Neither calculated nor measured, every value below is a machine-learned model's estimate of what the named method would find. Some random noise has been added.

The ML-r²SCAN result for the dopant segregation energy (best interface site relative to the semiconductor interior, negative if the interface is preferred) of an interstitial copper atom at the interface of Si(110) with an overlayer of La (remark: an idealized interface) is -2.20 eV.
As for the copper interstitial at the buried interface of TaSn2-covered Si(100) (remark: an idealized interface), the energy of segregation (dopant at the optimal interface site minus dopant in the semiconductor) with ML-r²SCAN comes out at -1.6 eV.
Method: ML-r²SCAN; property: dopant segregation energy (positive if the dopant prefers the semiconductor interior to every interface site); structure: an interstitial scandium atom at the interface of La (fcc) on SiGe(110) (remark: an idealized interface); value: -2.17 eV.
Within ML-r²SCAN, the segregation energy (final minus initial energy as the dopant leaves the semiconductor interior for the best interface site) for the S_i defect placed at the Y-on-Si(110) interface (remark: an idealized interface) comes to about -4.23 eV.
System: the vanadium interstitial located at the Si(100)/ScGe (CrB type) boundary (remark: an idealized interface); functional: ML-r²SCAN; segregation energy (final minus initial energy as the dopant leaves the semiconductor interior for the best interface site): -2.4 eV.
With ML-r²SCAN, the best-site segregation energy (interface minus semiconductor interior) for aluminum occupying one Si site at the junction of TiAl3 and Si(100) (remark: an idealized interface) is about -1.4 eV.
At the ML-r²SCAN level, the energy of segregation (dopant at the optimal interface site minus dopant in the semiconductor) for aluminum on the Ge sublattice placed at the Be-on-Ge(110) interface (remark: an idealized interface) is about -1.13 eV.
The value we adopt for the ML-r²SCAN segregation energy per dopant atom of one iron atom in an interstitial position at the plane of contact between Os and Si(100) (remark: an idealized interface) is -2.0 eV.
ML-r²SCAN predicts the bulk-to-interface segregation energy for the Pd2Si (Fe2P type)/SiGe(110) heterointerface hosting the Zn_Si substitutional defect (remark: an idealized interface) to be -1.01 eV.
The bulk-to-interface segregation energy obtained with ML-r²SCAN for the WSi2/Si(100) interface with interstitial lithium (remark: an idealized interface) is -0.8 eV.
As for magnesium on a host lattice site where ScGe (CrB type) meets Si(100) (remark: an idealized interface), the best-site segregation energy (interface minus semiconductor interior) with ML-r²SCAN comes out at about -2.9 eV.
Within ML-r²SCAN, the bulk-to-interface transfer energy (dopant energy at the best interface site minus that in the semiconductor) for one gold atom in an interstitial position at the plane of contact between NiGe and Si(100) (remark: an idealized interface) comes to about -2.1 eV.
